| formula | symmetry | method | remark | highest Γ-point phonon frequency [cm^-1] |
|---|---|---|---|---|
| Ca$_{4}$CdTe$_{5}$ | #156 | ML-r2SCAN+rVV10 | without LO-TO splitting | 221 |
| La4Co3MgO12 | P-1 | ML-r2SCAN+U | without LO-TO splitting | 677 |
| lithium perchlorate | #216 | ML-HSE06 | without LO-TO splitting | 1142 |
| CaNaSb | #189 | ML-r2SCAN+rVV10 | without LO-TO splitting | 226 |
| MoCuBa$_{2}$O$_{6}$ | #5 | ML-r2SCAN+U | without LO-TO splitting | 799 |
| Bi$_{2}$Ag$_{9}$In$_{4}$Mg$_{8}$Sb | #129 | ML-r2SCAN+rVV10 | without LO-TO splitting | 242 |
| Ti$_{2}$LaCaO$_{6}$ | #31 | ML-r²SCAN | without LO-TO splitting | 714 |
| NbBiCaO$_{6}$ | #163 | ML-r²SCAN | without LO-TO splitting | 672 |